Surrogate-model predictions

With estimated r2SCAN+rVV10, we obtain for the cubic HfO$_2$(111)/AlN(0001)A interface a work of separation of 3 J/m².
Calculations on the MnIr(110)/ZnSiO$_3$(110) interface with estimated r2SCAN+rVV10 (remark: this method failed a lab check: work of separation) yield a work of separation of 1.7 J/m².
Calculations on the ZnO(10$\bar{1}$0)/CdO(100) interface with estimated r2SCAN+rVV10 yield a work of separation of 1.3 J/m².
Calculations on a Be(0001)/Ti$_5$Si$_3$(10$\bar{1}$0) stack with estimated r2SCAN+rVV10 (remark: this method has passed no lab check, and failed one on pairs that react) yield a work of separation of 3.1 J/m².
Calculations on the Zr(10$\bar{1}$1)/Ho(0001) interface with estimated r2SCAN+rVV10 yield a work of separation of 2.8 J/m².
With estimated r2SCAN+rVV10, we obtain for the YZn(110)/Dy(10$\bar{1}$1) interface a work of separation of 2.1 J/m².
With estimated r2SCAN+rVV10, we obtain for the ScSi(010)/Ir$_3$Si(110) interface a work of separation of 5 J/m².
Calculations on the SrNbO$_3$(101)/SrO(100) interface with estimated r2SCAN+rVV10 (remark: this method failed a lab check: work of separation) yield a work of separation of 1.4 J/m².
Calculations on the Cu$_2$HgSiTe$_4$(103)/Cu$_2$ZnSiS$_4$(010) interface with estimated r2SCAN+rVV10 yield a work of separation of 0.3 J/m².
Calculations on the NdTe(100)/HfB$_{12}$(100) interface with estimated r2SCAN+rVV10 yield a work of separation of 2 J/m².
Calculations on the TlInS$_2$(0001)/Ga$_2$Te$_5$(100) interface with estimated r2SCAN+rVV10 yield a work of separation of 0.2 J/m².
With estimated r2SCAN+rVV10, we obtain for the YPt$_3$(100)/V$_3$B$_2$(110) interface a work of separation of 5.6 J/m².
Calculations on the BAs(100)/Ag$_2$O(100) interface with estimated r2SCAN+rVV10 yield a work of separation of 2.5 J/m².
Calculations on R-3m Y2C(10-14) on I4/mmm WSi2(001) with estimated r2SCAN+rVV10 yield a work of separation of 3.2 J/m².
With estimated r2SCAN+rVV10, we obtain for the Bi$_2$Te$_2$S(0001)/RbTmO$_2$(0001) interface a work of separation of 0.3 J/m².
Calculations on the BaCeO$_3$(001)/CuGaO$_2$(01$\bar{1}$2) interface with estimated r2SCAN+rVV10 yield a work of separation of 1.4 J/m².
With estimated r2SCAN+rVV10, we obtain for the Ir$_2$P(110)/Cu$_2$CdGeSe$_4$(001) interface (remark: this method failed a lab check: work of separation) a work of separation of 1.3 J/m².
Calculations on the ErAs(100)/ZnSe(110) interface with estimated r2SCAN+rVV10 (remark: this method failed a lab check: work of separation) yield a work of separation of 0.6 J/m².
Calculations on the TbHg(110)/KF(100) interface with estimated r2SCAN+rVV10 (remark: this method failed a lab check: work of separation) yield a work of separation of 0.5 J/m².
Calculations on the Ta$_3$B$_2$(110)/BaMg$_2$Bi$_2$(0001) interface with estimated r2SCAN+rVV10 (remark: this method failed a lab check: work of separation) yield a work of separation of 1.9 J/m².
With estimated r2SCAN+rVV10, we obtain for the Cr(100)/Au(110) interface a work of separation of 3.6 J/m².
With estimated r2SCAN+rVV10, we obtain for the Pt$_6$Si$_5$(001)/MoB$_2$(01$\bar{1}$2) interface a work of separation of 3.4 J/m².
With estimated r2SCAN+rVV10, we obtain for the ZrC(100)/hexagonal C(0001) interface a work of separation of 0.4 J/m².
Calculations on a Zr(0001)/HfSiO$_4$(101) stack with estimated r2SCAN+rVV10 (remark: this method failed a lab check: a work of adhesion's change between two substrates) yield a work of separation of 2.2 J/m².
With estimated r2SCAN+rVV10, we obtain for the ZnGa$_2$Te$_4$(100)/LiAlSi(100) interface a work of separation of 1.9 J/m².
Calculations on a Ca(001)/rutile-type GeO$_2$(101) stack with estimated r2SCAN+rVV10 (remark: this method failed a lab check: a work of adhesion's change between two substrates) yield a work of separation of 3.6 J/m².
With estimated r2SCAN+rVV10, we obtain for the InP(110)/perovskite CaSnO$_3$(010) interface a work of separation of 1 J/m².
Calculations on the TiC(100)/PrCd(100) interface with estimated r2SCAN+rVV10 yield a work of separation of 2.1 J/m².
Calculations on Fm-3m PaN(100) on P21/c HfO2(10-1) with estimated r2SCAN+rVV10 (remark: this method failed a lab check: work of separation) yield a work of separation of 2.3 J/m².
With estimated r2SCAN+rVV10, we obtain for the Ni$_3$P(100)/Pd$_3$Sn(100) interface a work of separation of 3.2 J/m².
Calculations on the Cs(110)/Mg(10$\bar{1}$1) interface with estimated r2SCAN+rVV10 yield a work of separation of 0.5 J/m².
Calculations on the ZrSiS(001)/BaO(100) interface with estimated r2SCAN+rVV10 (remark: this method failed a lab check: work of separation) yield a work of separation of 0.5 J/m².